These calculated values have been blurred a little, so none is exact.

Estimated binding energy E_b (energy cost of separating the pair) for C_N′ + V_B′ ⇌ (C_N–V_B)′′ for a nearest-neighbor C_N–V_B pair in boron nitride (BN) (F-43m) (remark: C_N–v_B can rearrange into a lower defect) (approximate HSE06): about 0.5 eV.
The approximate r²SCAN+rVV10 with HSE06 band edges data give the valence band offset of the film with respect to the substrate for orthorhombic Sb2S3(100) deposited on cubic BP(110) as about -0.51 eV.
Property: binding energy E_b (energy cost of separating the pair) for H_i′ + H_i^• ⇌ (H_i–H_i)^×; system: a nearest-neighbor H_i–H_i pair in monoclinic hafnium dioxide (P2_1/c); approximate HSE06 value: 0.92 eV.
The value we adopt for the approximate HSE06 band line-up shift (GaAs minus Ge) of Pb_Ge at the GaAs/Ge(001) heterointerface (1.55×10¹⁴ per cm²) is 0.1 eV.
The binding energy of the solute-vacancy pair (positive when bound) that approximate r2SCAN assigns to Co migration by the vacancy mechanism in W (Im-3m, bcc, on W's site, paired with a vacancy of W) is about 0.14 eV.
Approximate r²SCAN+rVV10 work of separation for Ir(001) bonded to Ta3N5(110) (remark: this method failed its lab check): 3.0 J/m2.
If approximate HSE06 is used for a nearest-neighbor C_O–Si_Hf pair in hafnium zirconate (HfZrO4) (Pc, an ordered alloy), the resulting E(2+/+) - E_VBM is about 3.44 eV.
Based on approximate r2SCAN, the highest saddle-point energy for solute jumps for aluminum-vacancy-assisted migration of aluminum-site silver in fcc aluminium is estimated at about 0.76 eV.
Using approximate r²SCAN+rVV10, we find that the work of separation for La(111) bonded to Ti2N(110) is about 2.56 J/m2.
If approximate r2SCAN is used for titanium-vacancy-assisted migration of titanium-site zirconium in hcp titanium, the resulting single-vacancy formation energy is about 2.37 eV.
For reference, the approximate HSE06 binding energy E_b (energy cost of separating the pair) for Al_Si^× + B_Si^• ⇌ (Al_Si–B_Si)^• for a nearest-neighbor Al_Si–B_Si pair in disilicon dinitride oxide (Si2N2O) (Cmc2_1) is about 0.39 eV.
Result for chlorine incorporated on the carbon sublattice neighboring vanadium incorporated on the silicon sublattice in 4H-carborundum, approximate HSE06 level, binding energy E_b (energy cost of separating the pair) for Cl_C^× + vanadium_Si′ ⇌ (Cl_C–vanadium_Si)′: about 1.3 eV.
In approximate r2SCAN, the impurity segregation energy (interface minus bulk GaN) associated with interfacial N-site Bi in the Al0.25Ga0.75N/GaN(0001) heterostructure (2.85×10¹⁴ per cm²) is about 0.01 eV.
Approximate HSE06 (Ansatz, unrelaxed) | boron replacing silicon at site 1 (surrounded by 1 Ge and 3 Si) in atomic layer 5 of sample 4 of an amorphous Ti0.33(Si,Ge)0.67 contact on Si0.5Ge0.5 | energy of segregation from the bulk | -0.4 eV
In the case of 1L-ZrS2 in contact with Pt3Sn(111), the rigid work of separation from approximate r²SCAN+rVV10 is 1.13 J/m2.
